Estimated by a model fitted to DFT

monoclinic HfO2, substitutional Se on the O site paired with Sr on the Hf sublattice at nearest-neighbour distance; ML-HSE06; binding energy (attraction positive) for Se_O(+2) + Sr_Hf(-2) → Se_O–Sr_Hf(0) 1.71 eV
alpha-Al2O3 in R-3c, Be_Al-H_i complex; ML-predicted HSE06; binding energy (attraction positive) for Be_Al(-1) + H_i(+1) → Be_Al–H_i(0) 1.23 eV
wurtzite GaN, C in place of one Ga atom paired with an extra, interstitial Mn atom; estimated HSE06; binding energy for C_Ga(+1) + Mn_i(0) + e⁻ → C_Ga–Mn_i(0) 2.05 eV
α-quartz SiO2, Zn occupying one Si site immediately neighbouring the Cd-on-Si substitution; estimated HSE06; fixed-charge binding energy for Cd_Si(-1) + Zn_Si(0) → Cd_Si–Zn_Si(-1) 1.56 eV